Machine-learning estimates for materials that may not exist (not calculations)

We ran ML-r2SCAN meta-GGA on the ScPt3/GaN(0001) interface and found that its interfacial energy is 1.2 J/m².

When InGaAs (In fraction 0.25)/InGaP (In fraction 0.5) on a (001) GaAs substrate is calculated with ML-HSE06 with spin–orbit coupling (remark: this method failed a lab check), the barrier height for electrons going from In0.25Ga0.75As to In0.5Ga0.5P is 0.4 eV.

When ML PtSe2 in contact with TiN(110) is calculated with ML-r2SCAN+rVV10, the unrelaxed work of adhesion is 1.7 J/m².

We ran ML-r2SCAN meta-GGA on CuPdF4 (space group Cm) and found that its predicted Eg is 0.9 eV.

When the CuZn(110)/TiN(110) interface is calculated with ML-r2SCAN+rVV10 (remark: this method failed a lab check), the separation work is 2.7 J/m².

When triclinic YReNSeF2 (space group P-1) is calculated with ML-r2SCAN+rVV10, the E_form is -2.3 eV atom⁻¹.

When Sr4ScZr3O12 (space group I4/mmm) is calculated with ML-r2SCAN+U, the elastic shear modulus is 80 GPa.

We ran ML-HSE06 hybrid DFT on cubic CsPo2O6 (space group Fd-3m) and found that its predicted Eg is 0.0 eV.

When tetragonal V2CrIn2F11 (space group I-4) is calculated with ML-r2SCAN+U, the E_form is -2.8 eV atom⁻¹.

When a hexagonal NbN(10-10)/tetragonal PdS(100) stack is calculated with ML-r2SCAN+rVV10 (remark: this method failed a lab check), the ideal work of separation (W_sep) is 1.0 J/m².

When amorphous 65TiO2-35TeO2 (mol%) is calculated with ML-r2SCAN with HSE06's shift (remark: a learned potential made the glass; this method failed a lab check), the predicted optical gap E_opt from Tauc extrapolation is 3.7 eV.

When MgS/Hg0.0625Zn0.125Cd0.8125Se on a (001) InP substrate is calculated with ML-HSE06 with spin–orbit coupling (remark: this method failed a lab check), the barrier height for electrons going from MgS to Hg0.0625Zn0.125Cd0.8125Se is -1.5 eV.

We ran ML-r2SCAN+rVV10 on Ba4BiAsH2 (space group P2/m) and found that its CBM effective mass is 0.5 mₑ.

We ran ML-r2SCAN meta-GGA on B2O3 (space group P21/m) and found that its E_form is -2.5 eV atom⁻¹.

We ran ML-r2SCAN+rVV10 on amorphous B80Si20 oxide (remark: a learned potential made the glass) and found that its density is 2.0 g/cm³.

When amorphous Ga29Si7Se40Te24 is calculated with ML-HSE06 hybrid DFT (remark: a learned potential made the glass), the predicted gap without tail states is 2.0 eV.

When the TiOs/AlN(0001) interface is calculated with ML-r2SCAN with HSE06 band edges (remark: this method failed a lab check), the n-type SBH is 2.3 eV.

We ran ML-r2SCAN+rVV10 on the (11-26) surface plane of rhombohedral RbIrS2 (space group R-3m) and found that its surface energy per unit area is 0.8 J/m².

We ran ML-r2SCAN+rVV10 on amorphous 67.5HfO2-25.8Al2O3-6.6Nb2O5 (mol%) (remark: a learned potential made the glass) and found that its density is 7.0 g/cm³.

We ran ML-r2SCAN meta-GGA on paired Pd-on-Se and Se-on-Pd antisites in orthorhombic Pd7Se4 (space group P2_12_12) (charge: 0) and found that its defect formation energy E_form of a closely spaced antisite pair is 2.0 eV.

We ran ML-HSE06 hybrid DFT on amorphous Si0.62Ta0.34Sc0.04O1.564N0.391 (remark: a learned potential made the glass) and found that its predicted bandgap with tail states is 3.7 eV.

We ran ML-r2SCAN+rVV10 on amorphous Ge19P20Te42Se19 (remark: a learned potential made the glass) and found that its elastic modulus is 20 GPa.

We ran ML-r2SCAN meta-GGA on monoclinic Pd3B2 (space group P2_1/c) and found that its E_form is -0.2 eV atom⁻¹.

We ran ML-r2SCAN meta-GGA on orthorhombic Ca2Ag4In3 (space group Cmce) and found that its elastic shear modulus is 20 GPa.